Surrogate-model predictions

surrogate r2SCAN+rVV10 run on tetragonal Nb₃Si₂(100)/cubic ZnSe(110) interface (remark: this method failed a lab check: work of separation) finished: work of separation = 1.9 J m-2
surrogate r2SCAN+rVV10 run on Fd-3m HfW2(110) on F-43m AlP(110) (remark: this method failed a lab check: work of separation) finished: work of separation = 3.65 J m-2
surrogate r2SCAN+rVV10 run on hcp Os(101̄1)/hexagonal Zn(0001) interface finished: work of separation = 3.93 J m-2
surrogate r2SCAN+rVV10 run on wolframite-type InTaO₄(1̄11)/Fe(110) interface (remark: this method failed a lab check: a work of adhesion's change between two substrates) finished: work of separation = 1.72 J m-2
surrogate r2SCAN+rVV10 run on hexagonal Ti₂AlC(0001)/tetragonal Ba₂CaWO₆(101) interface (remark: this method failed a lab check: work of separation) finished: work of separation = 1.68 J m-2
surrogate r2SCAN+rVV10 run on MoSi-terminated A15-type Mo₃Si(001)/La(001) interface (remark: this method has passed no lab check, and failed one on pairs that react) finished: work of separation = 2.93 J m-2
surrogate r2SCAN+rVV10 run on cubic GeTe(100)/orthorhombic Pb₂OClF(010) interface finished: work of separation = 0.36 J m-2
surrogate r2SCAN+rVV10 run on Pnma Co2Si(001) on P-3m1 SrMg2Bi2(10-11) (remark: this method failed a lab check: work of separation) finished: work of separation = 1.39 J m-2
surrogate r2SCAN+rVV10 run on bcc Ra(100)/cubic MgTe₂(100) interface (remark: this method failed a lab check: work of separation) finished: work of separation = 2.71 J m-2
surrogate r2SCAN+rVV10 run on orthorhombic Ca₃VN₃(100)/columbite CaNb₂O₆(010) interface finished: work of separation = 1.37 J m-2
surrogate r2SCAN+rVV10 run on MnP-type NiGe(111)/Sc(0001) interface (remark: this method has passed no lab check, and failed one on pairs that react) finished: work of separation = 3.48 J m-2
surrogate r2SCAN+rVV10 run on tetragonal CrO₂(100)/cubic CoSi(100) interface finished: work of separation = 2.18 J m-2
surrogate r2SCAN+rVV10 run on bcc V(100)/orthorhombic antiperovskite Ba₃GeO(010) interface (remark: this method failed a lab check: work of separation) finished: work of separation = 1.17 J m-2
surrogate r2SCAN+rVV10 run on fcc Co(100)/tetragonal Mo₃B₂(100) interface finished: work of separation = 4.71 J m-2
surrogate r2SCAN+rVV10 run on Pm-3m PrB6(111) on R-3 ZnPdF6(0001) (remark: this method failed a lab check: work of separation) finished: work of separation = 3.21 J m-2
surrogate r2SCAN+rVV10 run on rhombohedral RbDyO₂(0001)/orthorhombic SrGa₂Te₄(010) interface finished: work of separation = 1.08 J m-2
surrogate r2SCAN+rVV10 run on P6/mmm YCu5(10-10) on I41/a AgTcO4(001) (remark: this method failed a lab check: work of separation) finished: work of separation = 3.25 J m-2
surrogate r2SCAN+rVV10 run on Fm-3m Au(100) on Cmcm YSi(001) finished: work of separation = 2.9 J m-2
surrogate r2SCAN+rVV10 run on tetragonal NbAs(101)/fcc Rh(111) interface finished: work of separation = 4.09 J m-2
surrogate r2SCAN+rVV10 run on β-Mo₂N(001)/tetragonal MnAl(001) interface finished: work of separation = 3.52 J m-2
surrogate r2SCAN+rVV10 run on hexagonal Be(0001)/TaN(101̄1) (P6̄m2) interface finished: work of separation = 4.04 J m-2
surrogate r2SCAN+rVV10 run on Pu2C3-type Y₂C₃(110)/cubic InAs(110) interface (remark: this method failed a lab check: work of separation) finished: work of separation = 1.62 J m-2
surrogate r2SCAN+rVV10 run on P63/mmc Ti2GaC(0001) on P-3m1 SnS2(0001) (remark: this method failed a lab check: work of separation) finished: work of separation = 4.08 J m-2
surrogate r2SCAN+rVV10 run on fcc Th(111)/rhombohedral KLaO₂(0001) interface (remark: this method failed a lab check: work of separation) finished: work of separation = 0.28 J m-2
surrogate r2SCAN+rVV10 run on tetragonal CuGaSe₂(110)/orthorhombic Ca₃AsN(100) interface finished: work of separation = 0.81 J m-2
surrogate r2SCAN+rVV10 run on cubic Nb₃Sn(110)/orthorhombic Bi₂SiO₅(100) interface (remark: this method failed a lab check: work of separation) finished: work of separation = 3.81 J m-2
surrogate r2SCAN+rVV10 run on hexagonal Ni₃N(0001)/tetragonal TeO₂(100) interface (remark: this method failed a lab check: work of separation) finished: work of separation = 1.41 J m-2
surrogate r2SCAN+rVV10 run on cubic Co₂MnGa(100)/B2 YAg(100) interface finished: work of separation = 3.76 J m-2
surrogate r2SCAN+rVV10 run on FeB-type TiSi(001)/Ca(001) interface (remark: this method has passed no lab check, and failed one on pairs that react) finished: work of separation = 1.81 J m-2
surrogate r2SCAN+rVV10 run on trigonal GaPO₄(0001)/cubic Rb₂O(111) interface finished: work of separation = 1.24 J m-2
surrogate r2SCAN+rVV10 run on orthorhombic Zr₂Se(110)/tetragonal ZrO₂(100) interface (remark: this method failed a lab check: work of separation) finished: work of separation = 2.34 J m-2
surrogate r2SCAN+rVV10 run on cubic Ti₂C(100)/D03 LaMg₃(100) interface finished: work of separation = 1.83 J m-2